Surrogate-model predictions

estimated HSE06 run on hafnon, HfSiO4, C at an interstitial site immediately neighbouring substitutional P on the Si site (remark: shallow levels aren't counted) finished: transition level above valence band (+5/+3) = 1.97 eV
ML-estimated HSE06 run on cubic BN, one Ge atom in place of a host B atom adjacent to Si occupying one N site finished: binding energy of the neutral pair = 4.66 eV
ML-r2SCAN run on zinc-blende ZnTe, mobile interstitial Mg with charge +2 finished: migration barrier = 0.74 eV
ML-estimated r2SCAN run on hexagonal La2O3, Re_int, q = +3 finished: kinetic barrier to long-range diffusion = 1.87 eV